## Al3In21Fe7Rh23 (space group P1)
ML-DFT-r2SCAN results
ħω_p: 2.58 eV

## Zr2SnP (space group R3m)
ML-DFT-r2SCAN results
ħω_p: 4.17 eV

## orthorhombic LiPt14Sn (space group Amm2, #38)
ML-DFT-r2SCAN results
ħω_p: 4.04 eV

## cubic GdRh4As12 (space group Im-3, #204)
ML-DFT-r2SCAN results
ħω_p: 2.24 eV